ML-HSE06 gives monoclinic C₆H₁₈I₄O₂Pb in No. 14 an estimated band gap of 2.95 eV.

ML-r²SCAN+rVV10 gives monoclinic C₁₂H₁₀N₄PbS₂ in No. 15 a hole mass of 3.8 m_e.

an ML model of a learned potential gives amorphous Si93Mg7 oxynitride with 16% N a density of 2.41 g/cm³.

ML-r²SCAN+rVV10 predicts that NiAl(110) on SnO2(110) (rutile structure) (remark: this method failed a lab check) has a work of separation of 1.79 J/m².

ML-HSE06 predicts that the point defect Si_Al in orthorhombic Ag1 Al1 Se4 Zn2 in No. 38 (remark: further charges may be stable) has a transition level above valence band (+1/0) of 1.89 eV.

ML-r²SCAN+rVV10 with HSE06 band edges gives the Nb(110)–ML GaSe interface (remark: this method failed a lab check) an electron barrier of 1.47 eV.

ML-DD-r²SCANH with spin-orbit coupling gives orthorhombic BaSi₂O₅ an estimated band gap of 8.87 eV.

ML-r2SCAN predicts that Au₃Zr on top of a-HfSiO₄, with 4.5 O/nm² at the interface (remark: a learned potential made the glass; this method failed a lab check) has an effective work function of 4.98 eV.

ML-r²SCAN+rVV10 with HSE06 band edges gives cubic NiTe₂(100) with a cubic CaSe(100) overlayer a valence offset (film less substrate) of -0.31 eV.

ML-r2SCAN predicts that cubic C6 Cr21 Sr2(110) surface in No. 225 has an adsorption energy of F by r2SCAN of -2.44 eV.

ML-HSE06 with spin–orbit coupling predicts that the Cd₀.₅₆₂₅Hg₀.₄₃₇₅S/Ge heterojunction grown on InP(110) (remark: this method failed a lab check) has a hole barrier from the first layer into the second of -1.49 eV.

ML-r²SCAN with HSE06 band edges predicts that CuAl2 on Ge(111) (remark: this method failed a lab check) has an electron barrier of 0.63 eV.

ML-r²SCAN+D3 predicts that a-As₅Ge₃₉S₁₁Si₂₅Te₂₀ (remark: a learned potential made the glass) has a formation energy of 0.00 eV/atom.

ML-r²SCAN+rVV10 gives orthorhombic Ag1 Br4 Na2 Rb1 in No. 63 an electron effective mass of 0.38 electron masses.

ML-r²SCAN+rVV10 gives hexagonal MoTe₂(0001) with a tetragonal CuInTe₂(103) overlayer (remark: this method failed a lab check) a work of separation of 0.22 J/m².

ML-r²SCAN with hybrid band edges gives amorphous B0.8Sc0.2O1.5 on 4H-SiC (remark: a learned potential made the glass; this method failed a lab check) an electron barrier of 2.68 eV.